However they are worded, all statements below give machine-learned estimates of the named method's results, not calculations or measurements. Some random noise has been added.

Based on ML-predicted HSE06, the pair binding energy (neutral charge states, negative if unbound) for a defect pair in rutile GeO2 with O at an interstitial site next to a single Cu interstitial is estimated at about 2.1 eV.
Method: ML-predicted r2SCAN; property: interfacial segregation energy; structure: the Cr/Si(001) interface with substitutional Ga on the Si site (remark: an idealized interface); value: -1.03 eV.
If ML-predicted r2SCAN is used for W at an interstitial site at an interface site in the Pd2Ge/Si(111) stack (remark: an idealized interface), the resulting interfacial segregation energy (energy at the preferred interface site, taking the semiconductor interior as zero) is -1.5 eV.
Within ML-predicted r2SCAN, the energy of segregation (dopant at the optimal interface site minus dopant in the semiconductor) for Te on a host lattice site at the interface of VRh on Si(001) (remark: an idealized interface) comes to -2.00 eV.
If ML-predicted HSE06 is used for F at an interstitial site adjacent to the F_i defect in GaSb (F-43m), the resulting neutral binding energy (referenced to the two isolated neutral defects, positive if pairing is favoured) is 0.57 eV.
Entry for an extra Ru atom between lattice sites at the interface of Si(111) with an overlayer of YGa2 (remark: an idealized interface): ML-predicted r2SCAN dopant segregation energy (best interface site relative to the semiconductor interior, negative if the interface is preferred) = -1.5 eV.
Within the ML-predicted HSE06 approximation, the pairwise binding energy for one Br atom in place of a host O atom as a nearest neighbour of the Ni-on-Ti substitution in TiO2 (P42/mnm) (remark: all defects neutral) takes the value about 3.2 eV.
In this work, the neutral binding energy (referenced to the two isolated neutral defects, positive if pairing is favoured) for the first-neighbour pair formed by the As-on-Ge substitution and a substitutional Cu atom in Ge (Fd-3m) at the ML-predicted HSE06 level is 1.3 eV.
Within the ML-predicted r2SCAN approximation, the dopant segregation energy (best interface site relative to the semiconductor interior, negative if the interface is preferred) for Be on the Si sublattice at the boundary between Si(001) and a film of Pd2B (remark: an idealized interface) takes the value -2.0 eV.
The relaxed film-substrate work of separation that ML-predicted r2SCAN assigns to Tl(0001)/β-gallia-type Ga2O3(100) with an amount of S equivalent to 1.36 ML between film and substrate (remark: not checked against measurements) is 0.0 J/m².
The ML-predicted r2SCAN value of the interfacial work of separation for the Pt(111)/SiO2(001) (α-cristobalite structure) junction incorporating 3/4 ML of S (remark: not checked against measurements) is 0.2 J/m2.
ML-predicted r2SCAN puts the interface segregation energy for C on the Ge sublattice placed at the TaPd2-on-Ge(110) interface (remark: an idealized interface) at 0.13 eV.
For a system consisting of a pair of adjacent defects in wurtzite GaN comprising substitutional Si on the N site and the Cl interstitial (remark: all defects neutral), the ML-predicted HSE06 pair binding energy is 2.7 eV.
If you need the interfacial dopant segregation energy for As on the Si sublattice placed at the Mo3Si (A15)-on-Si(111) interface (remark: an idealized interface), ML-predicted r2SCAN gives -0.3 eV.
Q: What is the ML-predicted HSE06 pairwise binding energy for the first-neighbour pair formed by a single N atom replacing O and the Ag interstitial in ZrO2 (P21/c) (remark: all defects neutral)? A: 3.43 eV.
The value we adopt for the ML-predicted r2SCAN+rVV10 relaxed work of separation (impurity left on the energetically preferred surface) of the Bi(0001)/polar orthorhombic hafnia-type HfO2(110) stack with an amount of O equivalent to 0.88 ML between the layers (remark: this method failed a lab check: a work of adhesion's change between two substrates) is 1.0 J/m².
System: WSe2 (P63/mmc) in which an empty Se lattice site has captured Au at an interstitial site; functional: ML-predicted HSE06; binding energy (neutral pair relative to its separate neutral parts, positive if bound): about 2.7 eV.
This section concerns NiSi2(110) (fluorite structure) coated with In(101), with C at an areal density of 8.8 nm^-2 at the boundary (remark: this method has passed no lab check, and failed one on pairs that react), whose interfacial work of separation (both surfaces relaxed, impurity retained by the one that binds it more strongly) in ML-predicted r2SCAN+rVV10 is 1.1 J/m².
